Estimates for ideal, clean interfaces

| formula | method | remark | ideal work of separation [J/m2] |
|---|---|---|---|
| Pnma Cr3C2(001) on P4/mmm TiAl(110) | ML-estimated r2SCAN+rVV10 | - | 4.55 |
| niobium phosphide (001) on zirconium monosulfide (001) | ML-estimated r2SCAN+rVV10 | - | 2.67 |
| baddeleyite-structured hafnium oxide (001) with a Pt₃Sn(111) overlayer | ML-estimated r2SCAN+rVV10 | this method failed a lab check: a work of adhesion's change between two substrates | 1.11 |
| praseodymium hexaboride (111) on Pd₃Te₂(021) | ML-estimated r2SCAN+rVV10 | - | 1.69 |
| I4/mmm Bi2O2Te(103) on Pm-3m BaSnO3(110) | ML-estimated r2SCAN+rVV10 | - | 1.14 |
| Pa-3 PdSb2(111) on P63/mmc Zr3Al3C5(0001) | ML-estimated r2SCAN+rVV10 | - | 2.6 |
| I41/amd YSi2(103) on Fm-3m ScAs(100) | ML-estimated r2SCAN+rVV10 | - | 0.94 |
| titanium hydride (101) on cobalt aluminide (110) | ML-estimated r2SCAN+rVV10 | - | 2.72 |
| δ-NbN(100) on samarium(0001) | ML-estimated r2SCAN+rVV10 | - | 2.41 |
| ruthenium dioxide (110) on InGaSb₂(001) [zincblende (100)] | ML-estimated r2SCAN+rVV10 | this method failed a lab check: work of separation | 1.6 |
| Pm-3m CoAl(100) on Pa-3 RuS2(100) | ML-estimated r2SCAN+rVV10 | this method failed a lab check: work of separation | 3.4 |
| Bi₂TeO₆(110) on thallium indium ditelluride (110) | ML-estimated r2SCAN+rVV10 | - | 0.83 |
| rubidium fluoride (100) on Cu₂CdSnTe₄(001) | ML-estimated r2SCAN+rVV10 | - | 0.26 |
| LaCu₂(0001) on NbPd₃(112) | ML-estimated r2SCAN+rVV10 | - | 3.16 |
| triiron aluminide (100) on cubic copper(I) iodide (110) | ML-estimated r2SCAN+rVV10 | this method failed a lab check: work of separation | 1.39 |
| Ti₃Se₄(101̄0) on NbAu₂(101̄1) | ML-estimated r2SCAN+rVV10 | - | 1.86 |